orthorhombic RbBa₃Si₄ in Pmmn by ML-r2SCAN+rVV10 -> shear modulus G 16.5 GPa
hexagonal CuNiSn in P6₃/mmc by ML-DFT-PBEsol -> shear modulus G 37.7 GPa
tetragonal CuSn₇ in P4/mmm by ML-DFT-r2SCAN -> shear modulus G 14.7 GPa
LiSr2Mg12Ni4AlO20 in C2/m by ML-r2SCAN+U+rVV10 -> shear modulus G 111 GPa